Task: estimate the ML-HSE06 + spin-orbit coupling result for the Ge0.40625Si0.59375/Ga0.5625Al0.4375As heterojunction grown on GaAs(001) (remark: this method failed a lab check).
Answer: conduction band offset of Al0.4375Ga0.5625As with respect to Si0.59375Ge0.40625 0.59 eV

Q: What does ML-HSE06 + spin-orbit coupling give for InP/In0.6875Ga0.3125As0.375P0.625 on Ge(110) (remark: this method failed a lab check)?
A: The conduction band offset of In0.6875Ga0.3125As0.375P0.625 with respect to InP is -0.02 eV.

Q: What does ML-HSE06 + spin-orbit coupling give for In0.125Al0.6875Ga0.1875N/GaN on AlN(0001) (remark: this method failed a lab check)?
A: The conduction band offset of GaN with respect to In0.125Al0.6875Ga0.1875N is -0.33 eV.

Q: What does ML-HSE06 + spin-orbit coupling give for ZnO/In0.1875Al0.6875Ga0.125N on AlN(0001) (remark: this method failed a lab check)?
A: The conduction band offset of In0.1875Al0.6875Ga0.125N with respect to ZnO is 0.58 eV.

Q: What does ML-HSE06 + spin-orbit coupling give for MgSe0.875Te0.125/InAs0.9375Sb0.0625 on GaSb(001) (remark: this method failed a lab check)?
A: The conduction band offset of InAs0.9375Sb0.0625 with respect to MgSe0.875Te0.125 is -1.36 eV.

Task: estimate the ML-HSE06 + spin-orbit coupling result for the InSb0.5As0.5/MgTe0.4375S0.5625 heterojunction grown on InSb(001) (remark: this method failed a lab check).
Answer: conduction band offset of MgS0.5625Te0.4375 with respect to InAs0.5Sb0.5 1.36 eV

Task: estimate the ML-HSE06 + spin-orbit coupling result for the Mg0.4375Hg0.5625S/Al0.8125Ga0.1875As0.375P0.625 heterojunction grown on InP(001) (remark: this method failed a lab check).
Answer: conduction band offset of Al0.8125Ga0.1875As0.375P0.625 with respect to Hg0.5625Mg0.4375S 0.63 eV

Q: What does ML-HSE06 + spin-orbit coupling give for the Al0.75In0.25N/Ga0.3125Al0.6875N heterojunction grown on GaN(0001) (remark: this method failed a lab check)?
A: The conduction band offset of Al0.6875Ga0.3125N with respect to In0.25Al0.75N is 0.79 eV.

Task: estimate the ML-HSE06 + spin-orbit coupling result for Zn0.3125Cd0.6875Se/In0.9375Ga0.0625P on In0.75Al0.25As(001) (remark: this method failed a lab check).
Answer: conduction band offset of In0.9375Ga0.0625P with respect to Zn0.3125Cd0.6875Se 0.10 eV

Task: estimate the ML-HSE06 + spin-orbit coupling result for Cd0.875Mg0.125Te/CdTe on MgTe(001) (remark: this method failed a lab check).
Answer: conduction band offset of CdTe with respect to Cd0.875Mg0.125Te -0.11 eV

Q: What does ML-HSE06 + spin-orbit coupling give for the GaSb0.1875As0.8125/Al0.625Ga0.375As0.4375Sb0.5625 heterojunction grown on InP(001) (remark: this method failed a lab check)?
A: The conduction band offset of Al0.625Ga0.375As0.4375Sb0.5625 with respect to GaAs0.8125Sb0.1875 is 0.79 eV.

Task: estimate the ML-HSE06 + spin-orbit coupling result for the Al0.4375Ga0.5625As0.5P0.5/AlP0.25As0.75 heterojunction grown on In0.232Ga0.768As(001) (remark: this method failed a lab check).
Answer: conduction band offset of AlAs0.75P0.25 with respect to Al0.4375Ga0.5625As0.5P0.5 -0.13 eV